Estimates from a network trained on simulations for known or invented materials.

Calculations on ordered Mn9Al5Sb1.5P0.5 [No. 65] with ML-hybrid DFT (HSE06) yield a predicted band gap of 0.00 eV. Calculations on Mg7RhMo16O32 [No. 121] with ML-hybrid DFT (HSE06) yield a predicted band gap of 1.94 eV. With ML-GW (G0W0@r2SCAN), we obtain for NaLaSiS4 [No. 10] a predicted band gap of 4.26 eV. Calculations on AgIn2AsSe2 [No. 4] with ML-DD-RSH-CAM with spin-orbit coupling yield a predicted band gap of 0.85 eV. With ML-hybrid DFT (HSE06), we obtain for NaHAs2O6 [No. 14] a predicted band gap of 5.03 eV. With ML-G0W0 with spin-orbit coupling, we obtain for InGa12Sb6P7 [No. 15] a predicted band gap of 1.03 eV. Calculations on Rh2Te2IBr [Cm] with ML-hybrid DFT (HSE06) yield a predicted band gap of 1.17 eV. Calculations on Ba(BF4)2 [No. 70] with ML-hybrid DFT (HSE06) yield a predicted band gap of 10.31 eV. With ML-hybrid DFT (HSE06), we obtain for Pd2CuZn [No. 225] a predicted band gap of 0.00 eV. With ML-GW (G0W0@r2SCAN), we obtain for TaSbO4 [No. 131] a predicted band gap of 3.72 eV. Calculations on Cr9TeO30 [No. 51] with ML-hybrid DFT (HSE06) yield a predicted band gap of 2.73 eV. Calculations on Na2MnTiS4 [No. 10] with ML-hybrid DFT (HSE06) yield a predicted band gap of 0.38 eV. With ML-HSE06+D3, we obtain for SrNbVO6 [P21/c] a predicted band gap of 4.54 eV. With ML-hybrid DFT (HSE06), we obtain for PbHf2GeO8 [P2/c] a predicted band gap of 3.37 eV. With ML-hybrid DFT (HSE06), we obtain for ZnAl2SeP4 [No. 82] a predicted band gap of 1.84 eV. With ML-hybrid DFT (HSE06), we obtain for KSr2Y2Sn2O8(AsO4) [No. 73] a predicted band gap of 4.10 eV.